ML estimates

Pb₅S₂I₆ homobilayer
functional: ML-r2SCAN+rVV10
remark: this method failed a lab check
W_sep: 0.220 J m-2

Ce₅Ga₉Sn₆Pt₅ [No. 107]
functional: ML-r2SCAN
E_f: -0.77 eV/atom

amorphous Hf59Ta29Al6Nb6 oxide
functional: ML-r2SCAN
remark: a learned potential made the glass
low-frequency dielectric constant: 18.5

Fr₂CePuS₄ [No. 10]
functional: ML-r2SCAN+rVV10
average electron effective mass: 8.7 m0

NiSO₃ homobilayer
functional: ML-r2SCAN+rVV10
remark: this method failed a lab check
W_sep: 0.326 J m-2

stack with a mixed oxide of indium (75%) and calcium (25%) between amorphous SiO₂ and amorphous HfO₂
functional: ML-r2SCAN
remark: a learned potential made the glass; this method failed a lab check; the HfO2 is largely crystalline
threshold voltage shift: -0.399 V

cadmium tin arsenide [No. 160]
functional: ML-r2SCAN+rVV10
estimated VBM–CBM gap: 0.00 eV

KBr(100)/NdNbO₄(010) interface
functional: ML-r2SCAN+rVV10 with HSE06 band edges
remark: 4f levels left out
E_v(KBr) - E_v(NdNbO₄): 0.71 eV

a-Mg₀.₇₉Zr₀.₂₁O₀.₅₈N₀.₄₂
functional: ML-r2SCAN with HSE06's shift
remark: a learned potential made the glass; this method failed a lab check
estimated Tauc band gap: 3.21 eV

Hg0.5Mg0.5Te/CdTe on CdTe(110)
functional: ML-HSE06 + spin-orbit coupling
remark: this method failed a lab check
E_v(Hg₀.₅Mg₀.₅Te) - E_v(CdTe): -0.05 eV

YScSe₂Cl₂ [No. 1], carriers: electrons
functional: ML-HSE06 with spin-orbit coupling where it matters
average electron effective mass: 1.42 m0

Ni(001) on CaWO4(001) (scheelite structure)
functional: ML-r2SCAN+rVV10 with HSE06 band edges
Φ_Bn: 1.37 eV

silver aluminum disulfide [No. 122], substitutional magnesium on the aluminum site (Mg_Al)
functional: an ML model of the study of a defect (r2SCAN+rVV10, against HSE06's band edges, with one trapped carrier's self-interaction removed)
remark: further charges may be stable
E_form (mid-gap Fermi level, growth conditions favoring the defect): 0.14 eV

Sr₁₆Ti₆IrNbO₃₂ [No. 2]
functional: ML-r2SCAN
K_0: 141 GPa

R-3m MgB9N(0001) on I4/mmm Ba2ZrS4(001)
functional: ML-r2SCAN+rVV10
remark: this method failed a lab check
ideal work of separation: 1.08 J m-2

NiTe₂–ML MoSSe (Se side down) interface
functional: ML-r2SCAN+rVV10 with HSE06 band edges
remark: this method failed a lab check
Φ_Bn: 0.96 eV

ordered Cd₃In₂Se₁.₅S₄.₅ [No. 25]
functional: ML-HSE06
estimated VBM–CBM gap: 1.63 eV

Mg₂Zn₃SeO₄ [No. 119], zinc vacancy defect (Vac_Zn), in the growth environment that most promotes this defect
functional: ML-r2SCAN with HSE06 band edges
remark: further charges may be stable
formation energy (E_F = E_g/2): 2.92 eV

Co₂VMoO₆ [No. 146]
functional: ML-r2SCAN+U
E_f: -1.83 eV/atom

AgYZnO3 [Cmcm]
functional: ML-HSE06
estimated VBM–CBM gap: 2.95 eV

MgNb₈O₁₄ [No. 55], neutral magnesium vacancy defect (Vac_Mg), magnesium chemical potential at its upper limit
functional: ML-r2SCAN
E_f: 3.84 eV

LiSrFeF₆ [No. 166], (0001) slab
functional: ML-r2SCAN+U
specific surface energy: 0.51 J m-2

ordered Sn₀.₂₅Ge₀.₂₅Si₀.₅ [No. 122]
functional: ML-r2SCAN
hole effective mass: 0.251 m0

BaRh₃Si₂ [No. 74], (101) slab
functional: ML-r2SCAN
F adsorption energy (r2SCAN): -1.76 eV

Gd₂Ti₃FePt [No. 15]
functional: ML-r2SCAN, from the Fermi surface
average plasma frequency: 2.11 eV

ordered Zn₀.₂Mg₀.₈Se [No. 82], (101) slab
functional: ML-r2SCAN+rVV10
IP: 6.32 eV

TbMo₂Hf₄ [No. 139], (321) slab
functional: ML-r2SCAN
specific surface energy: 1.85 J m-2

ordered Ge₀.₅Si₀.₅As₀.₅P₀.₅ [No. 156]
functional: ML-r2SCAN+rVV10, quasi-harmonic to first order
r²SCAN orientation-averaged coefficient of linear thermal expansion at 300 K: 6.6 ppm/K

Ba2SnSbN [R3m], neutral N vacancy, N-rich
functional: ML-r2SCAN
E_f: 1.14 eV

SrMg₂MnNbGe₂ [No. 194], (0001) slab
functional: ML-r2SCAN
workfunction: 2.43 eV

P-3m1 Ag2F(01-11) on R-3m Bi2Te2S(0001)
functional: ML-r2SCAN+rVV10 with HSE06 band edges
remark: this method failed a lab check
Φ_Bn: -0.83 eV

ScRhCO [No. 186]
functional: ML-TASK
estimated VBM–CBM gap: 0.36 eV